formula & symmetry & system & theory & remark & result \\
\hline
RhGa on β-Ga2O3(001) & - & - & ML-r²SCAN & - & interfacial energy per unit area (γ$_{int}$) 1.49 J/m² \\
CsLi$_4$NbO$_5$ & P$\bar{1}$, triclinic & oxygen self-interstitial (O$_{i}$) & ML-r²SCAN with HSE06 band edges & further charges may be stable & transition level ε(+/0) measured from the VBM 0.91 eV \\
ScNb9Ga3B14 & Immm & (001) surface & an ML model of the study of adsorption in HSE06 (starting from r²SCAN's structures) & - & COOH adsorption energy (HSE06) -1.29 eV \\
Pd$_3$P contact on ZnS (001) & - & - & ML-r²SCAN & - & interfacial energy per unit area (γ$_{int}$) 1.06 J/m² \\
PtRh$_3$Ga$_2$(11$\bar{2}$1) surface & P6/mmm, hexagonal & - & ML-GGA-PBEsol & - & work function 5.00 eV \\
Cs$_6$Sc$_3$I$_3$Br$_{13}$ & Pm, monoclinic & - & ML-r²SCAN+rVV10 & - & hole effective mass 4.3 m_e \\
Pt$_2$P(10$\bar{1}$1) surface & P$\bar{3}$m1, trigonal & - & an ML model of the study of adsorption in HSE06+D4 (starting from r²SCAN's structures) & - & E$_{ads}$(S) from HSE06+D4 -0.69 eV \\
Y$_2$MgGe$_2$ & Cmmm, orthorhombic & - & ML-r²SCAN & - & bulk modulus 72 GPa \\
SrMgPd$_2$O$_6$(2$\bar{1}$$\bar{1}$2) surface & P$\bar{3}$1m, trigonal & - & ML-r²SCAN & - & VBM depth below vacuum 5.37 eV \\
Zn3Te2Se & P-3 & - & ML-r²SCANh & - & ε(0) 10.2 \\
AlTa3C2N2 & R-3m & - & ML-GGA-PBEsol & - & estimated energy gap 0.00 eV \\
Sr$_2$Cr$_2$OSe$_2$F$_2$ & I4/mmm, tetragonal & - & ML-r²SCAN and HSE06 & - & ε(0) 13.8 \\
Ba$_{10}$La$_5$Hg$_9$(001) surface & P4$_1$22, tetragonal & - & ML-r²SCAN & - & work function 2.28 eV \\
non-crystalline Zr$_{19.7}$Ti$_{16.8}$O$_{44.4}$N$_{19}$ & - & - & ML-r²SCAN+rVV10 & a learned potential made the glass & dens. 5.00 g/cm^3 \\
BiOs2O6 & P42/mnm & - & ML-HSE06 & - & estimated energy gap 0.13 eV \\
amorphous Ag33Ge28Te29S10 & - & - & ML-r²SCAN with HSE06's shift & a learned potential made the glass; this method failed a lab check & estimated Tauc gap 0.51 eV \\
SrHf7Zn7Cu14Te29 & Fm-3 & - & ML-r²SCAN & - & high-frequency dielectric constant ε$_∞$ 11.3 \\
Rb$_4$BrF$_3$ & Cmmm, orthorhombic & - & ML-r²SCAN+rVV10 & - & effective mass of electrons 0.46 m_e \\
LaInO$_3$–BiScO$_3$ heterointerface, coherently strained to (001)-oriented SrZrO$_3$ & - & - & an ML model of a dielectric-dependent hybrid+SOC & this method failed a lab check & E$_c$(BiScO$_3$) - E$_c$(LaInO$_3$) -0.81 eV \\
GeSi39C40 & P3m1 & - & ML-r²SCAN & - & E$_f$ -0.27 eV per atom \\
Ti$_7$WP$_8$ & Fm$\bar{3}$m, cubic & V$_{P}$ migration, path: the easiest & ML-r²SCAN on a learned potential's paths & - & migration energy 2.32 eV \\
BaCa$_2$O$_3$ & Immm, orthorhombic & at T = 300 K & ML-r²SCAN & - & monoisotopic lattice thermal conductivity 5.0 W m-1 K-1 \\
VSrTeO₆ & P312 & O vacancy defect & ML-DD-RSH-CAM & further charges may be stable & transition level ε(+/0) measured from the VBM 2.35 eV \\
C$_2$H$_5$NO & Cmcm, orthorhombic & - & ML-r²SCAN+rVV10 & - & effective mass of electrons 1.44 m_e \\